1. GaCa3Ba2Cs9O27 (space group P-1, triclinic): ML-r²SCAN static permittivity 10
2. MnAl2Cl8 (space group C2/c, monoclinic): ML-r2SCAN+U+rVV10 and HSE06 static permittivity 4.5
3. BBi2S4I (space group P2/c, monoclinic): ML-r²SCAN static permittivity 33
4. Sc2YLaO6 (space group Pmc21, orthorhombic): ML-r²SCAN static permittivity 29
5. Sr2Si3O8 (space group C2/m): ML-r2SCAN0 static permittivity 10
6. SnSb2O5 (space group Pnma, orthorhombic): ML-r2SCANh static permittivity 15
7. Mg3CaF8 (space group P-1, triclinic): ML-r2SCAN and HSE06 static permittivity 7
8. Mn16O31 (space group Cm, monoclinic): ML-PBEsol+U static permittivity 17
9. Rb3HgI5 (space group Pbca): ML-r2SCAN+rVV10 static permittivity 7
10. AlCdSbS (space group R3m, rhombohedral): ML-r2SCAN and r2SCAN+rVV10 static permittivity 11
11. WInLaO6 (space group P42nm, tetragonal): ML-r²SCAN static permittivity 29
12. BaCaSi4O4N4 (space group P1): ML-r²SCAN static permittivity 11
13. Ca5Sc6As4O24 (space group I4122): ML-HSE static permittivity 15
14. Al2CaTeO6 (space group C2/c, monoclinic): ML-GGA-PBEsol static permittivity 11
15. FeCuIO6 (space group Pc, monoclinic): ML-HSE static permittivity 14
16. CaGa2O4 (space group P212121): ML-r²SCAN static permittivity 11
17. ZnCu2SiSe2S2 (space group C2, monoclinic): ML-r2SCAN and r2SCAN+rVV10 static permittivity 10
18. ordered Cd0.5Mg0.5Te (space group I-42d, tetragonal): ML-r2SCAN and r2SCAN+rVV10 static permittivity 9
19. CaO2H2 (space group P-3m1, trigonal): ML-r²SCAN static permittivity 8
20. ZnCa3O4 (space group P3121, trigonal): ML-r²SCAN static permittivity 14
21. K3NaTe2O6 (space group C2/c): ML-r²SCAN static permittivity 8
22. Zn6MoWO12 (space group P41): ML-r²SCAN static permittivity 30
23. AlCo2O4 (space group Imma, orthorhombic): ML-r2SCAN+U and HSE06 static permittivity 9
24. Mo2WCoO8 (space group C2, monoclinic): ML-r2SCAN+U, with HSE06's ε∞ static permittivity 22